Surrogate-model predictions

* wurtzite gallium nitride, substitutional chlorine impurity at the nitrogen site next to an interstitial vanadium atom: ML-predicted hybrid DFT (HSE06) association energy (energy released on pairing) for (Cl_N–vanadiumᵢ)⁺⁴ formed from Cl_N⁺² + vanadiumᵢ⁺² -1.75 eV
* α-quartz SiO2, I_O bound to a nearest-neighbour O vacancy, q = +3: ML-estimated r2SCAN migration energy 3.78 eV
* HfSiO4 [I41/amd], interstitial F beside Ag in place of one Hf atom: ML-HSE06 association energy for Ag_Hf(-3) + F_i(-1) → Ag_Hf–F_i(-4) -0.76 eV
* monoclinic HfO2 [P21/c], N_O-Mn_i complex: ML-predicted HSE06 complex binding energy with E_F at the conduction band's bottom -0.06 eV
* ZrO2 [P21/c], Re interstitial in charge state +1, monoclinic: ML-estimated r2SCAN migration barrier 3.13 eV
* diamond cubic Si [Fd-3m], complex of a Ge atom occupying a Si site and P in place of one Si atom: estimated HSE06 binding energy evaluated at mid-gap -0.01 eV
* bixbyite In2O3 [Ia-3], Ca substituting for In next to substitutional Zn on the In sublattice: surrogate HSE06 charge-neutral pair binding energy 1.09 eV
* α-Al2O3, nearest-neighbor pair of a Zn_Al substitution and substitutional Sn on the Al sublattice: estimated HSE06 (remark: shallow levels aren't counted) ε(+1/0) − E_V 0.5 eV
* 4H-SiC, complex of B at a Si site and Bi at a C site: estimated HSE06 binding energy in the neutral charge state 4.49 eV
* beta-Ga2O3 [C2/m], Fe_Ga-Fe_Ga complex: surrogate HSE06 binding energy (positive if they attract) (Fe_Ga(0) + Fe_Ga(0) → Fe_Ga–Fe_Ga(0)) 0.1 eV
* zinc-blende InP, interstitial Al atoms carrying total charge +3: ML-predicted r2SCAN migration barrier 1.47 eV
* C [Fd-3m], nitrogen substituting for carbon next to a Li_i interstitial: ML-predicted HSE06 binding energy associated with N_C(+1) + Li_i(+1) → N_C–Li_i(+2) -0.99 eV
* litharge-type SnO, substitutional In on the Sn sublattice paired with Si in place of one Sn atom: ML-estimated HSE06 binding energy in the neutral charge state 0.14 eV
* HfZrO4 [Pc], arsenic replacing an oxygen atom next to a tantalum atom occupying a hafnium site, an ordered alloy: surrogate HSE06 complex binding energy for total charge -4 0.43 eV
* In0.5Ga0.5As, with In and Ga in alternate (001) planes (the real alloy is mostly random), single Re atom replacing In and substitutional Zr on the In site side by side: surrogate HSE06 (remark: shallow levels aren't counted) charge transition level (+2/+1) below the conduction band minimum 0.36 eV
* β-Si3N4 [P63/m], single Sn atom replacing Si next to an extra Fe atom between lattice sites: ML-HSE06 Fermi-level-dependent binding energy at mid-gap 0.22 eV